Surrogate-model predictions for materials that may not exist (not simulated directly).

With ML-r2SCAN+rVV10, we obtain for monoclinic InMgRbAs2 (space group C2/m, monoclinic) a κ_L (avg., isotopically pure, 300 K, r2SCAN-BTE) of 1.9 W/m·K.